Estimates from a network trained on simulations (not simulated directly):

ML-r²SCAN+rVV10 run on La₂Zr₂O₅Te₂ (I4/mmm, tetragonal), temperature: 300 K finished: median free path (heat carriers) = 42 nm
ML-r²SCAN+rVV10 run on dirubidium tetrathiomolybdate (Pnma, orthorhombic), temperature: 300 K finished: median free path (heat carriers) = 6.6 nm
ML-r²SCAN+U run on SrCa₄MnNi₂O₉ (Cmcm, orthorhombic), temperature: 300 K finished: median free path (heat carriers) = 13.3 nm
ML-r²SCAN run on BaLaSn2SiP3S12 (P21), at 300 K finished: median free path (heat carriers) = 23.7 nm
ML-r²SCAN+U run on Tl₂MnNb₆Br₁₈ (I2₁2₁2₁, orthorhombic), temperature: 300 K finished: median free path (heat carriers) = 5.3 nm
ML-r²SCAN run on LaBi2O4Cl (P4/mmm), at 300 K finished: median free path (heat carriers) = 19.1 nm
ML-r²SCAN+U run on RaCoOsO₆ (P312, trigonal), temperature: 300 K finished: median free path (heat carriers) = 21.4 nm
ML-r²SCAN run on MgAl₁₀Se₁₆ (R3m, rhombohedral), temperature: 300 K finished: median free path (heat carriers) = 68 nm